Surrogate-model predictions

- hexagonal MoSe2(0001)/hexagonal BaTiSi3O9(0001) stack: estimated r²SCAN+rVV10 work of separation 0.36 J/m²
- hexagonal Cr2AlC(0001)/orthorhombic Cr3C(010) stack: estimated r²SCAN+rVV10 work of separation 6.03 J/m²
- orthorhombic HfTe5(010)/hexagonal TaB2(0001) stack: estimated r²SCAN+rVV10 work of separation 1.48 J/m²
- tetragonal Hf5Te4(110)/orthorhombic CdP2(100) stack: estimated r²SCAN+rVV10 (remark: this method failed a lab check: work of separation) work of separation 0.78 J/m²
- rhombohedral Y2C(0001)/monoclinic ZnV2O6(001) stack: estimated r²SCAN+rVV10 (remark: this method failed a lab check: work of separation) work of separation 3.07 J/m²
- hexagonal Cd(10-10)/cubic ZrO2(111) stack: estimated r²SCAN+rVV10 (remark: this method failed a lab check: work of separation) work of separation 0.54 J/m²
- Cmcm ZrSi(010) on Pm-3m TlBr(100): estimated r²SCAN+rVV10 (remark: this method failed a lab check: work of separation) work of separation 0.43 J/m²
- Pm-3m TmAu(111) on Fm-3m LaP(100): estimated r²SCAN+rVV10 (remark: this method failed a lab check: work of separation) work of separation 1.66 J/m²
- cubic Cu(111)/cubic SnTe(100) stack: estimated r²SCAN+rVV10 (remark: this method failed a lab check: work of separation) work of separation 1.58 J/m²
- hexagonal NiSb(10-10)/orthorhombic Ga(001) stack: estimated r²SCAN+rVV10 work of separation 1.36 J/m²
- R-3m SrNiF6(11-20) on Fm-3m BaF2(110): estimated r²SCAN+rVV10 work of separation 0.38 J/m²
- monoclinic Gd3BiO3(001)/hexagonal MoSe2(0001) stack: estimated r²SCAN+rVV10 work of separation 0.66 J/m²
- tetragonal Nb5Si3(100)/orthorhombic Ru4Si3(001) stack: estimated r²SCAN+rVV10 work of separation 4.18 J/m²
- Im-3m Fe(100) on I-4 ZnAl2Se4(001): estimated r²SCAN+rVV10 (remark: this method failed a lab check: work of separation) work of separation 1.35 J/m²
- monoclinic Nb6C5(110)/cubic HoHg(100) stack: estimated r²SCAN+rVV10 work of separation 3.49 J/m²
- cubic BaNbO3(110)/tetragonal YSi2(001) stack: estimated r²SCAN+rVV10 work of separation 1.14 J/m²
- cubic Li2O(111)/trigonal HfS2(0001) stack: estimated r²SCAN+rVV10 work of separation 0.41 J/m²
- Pm-3m Sc3InN(110) on Fm-3m BaSe(100): estimated r²SCAN+rVV10 (remark: this method failed a lab check: work of separation) work of separation 0.93 J/m²
- cubic HfIr3(110)/cubic C(100) stack: estimated r²SCAN+rVV10 (remark: this method failed a lab check: work of separation) work of separation 5.02 J/m²
- orthorhombic LaRh(010)/cubic Yb(100) stack: estimated r²SCAN+rVV10 work of separation 1.45 J/m²
- rhombohedral Y6WO12(01-12)/rhombohedral RbTmS2(10-11) stack: estimated r²SCAN+rVV10 work of separation 1.06 J/m²
- trigonal Ta2N(0001)/monoclinic Nb6C5(11-1) stack: estimated r²SCAN+rVV10 work of separation 4.77 J/m²
- tetragonal CuAu(001)/tetragonal NbAs(001) stack: estimated r²SCAN+rVV10 work of separation 3.75 J/m²
- cubic ZrW2(110)/tetragonal AgAlTe2(110) stack: estimated r²SCAN+rVV10 (remark: this method failed a lab check: work of separation) work of separation 2.38 J/m²
- R-3c CaCO3(0001) on Cmcm Ca3VN3(010): estimated r²SCAN+rVV10 work of separation 0.73 J/m²
- cubic Ni(111)/InSe(0001) [P6_3/mmc] stack: estimated r²SCAN+rVV10 (remark: this method failed a lab check: work of separation) work of separation 1.08 J/m²
- hexagonal ScB2(10-11)/rhombohedral La2GeI2(0001) stack: estimated r²SCAN+rVV10 (remark: this method failed a lab check: work of separation) work of separation 0.46 J/m²
- tetragonal TaP(001)/hexagonal Lu(10-11) stack: estimated r²SCAN+rVV10 work of separation 4.5 J/m²
- cubic HgPo(100)/cubic ThGe(100) stack: estimated r²SCAN+rVV10 work of separation 1.4 J/m²
- P-6m2 WN(10-10) on P6/mmm LaCu2(0001): estimated r²SCAN+rVV10 work of separation 2.63 J/m²
- Cd(0001) bonded to Mo-terminated Mo2B(001) (CuAl2 structure): estimated r²SCAN+rVV10 (remark: this method has passed no lab check, and failed one on pairs that react) work of separation 2.66 J/m²
- hexagonal BN(0001)/tetragonal SeO2(100) stack: estimated r²SCAN+rVV10 work of separation 0.25 J/m²